Surrogate-model predictions

Fm-3m Cu(111) on Fm-3m Rb2PtCl6(111) by surrogate r2SCAN+rVV10 (remark: this method failed a lab check: work of separation) -> work of separation 0.8 J m-2